Compound; Space group; System; Theory; Ionization potential [eV]
(100)-oriented ZnHgSi₂As₄ surface; I4̄, tetragonal; from the bulk band edges; ML-HSE06; 5.31
(241)-oriented AgCuGaYO₄ surface; Cmm2, orthorhombic; from the bulk band edges; ML-r²SCAN; 4.83
(001)-oriented FeKCl₄ surface; Pnma, orthorhombic; from the bulk band edges; ML-r2SCAN+U+rVV10; 7.96
(201̄)-oriented Sr₂AgP₂O₈ surface; C2/m, monoclinic; from the bulk band edges; ML-r²SCAN; 5.07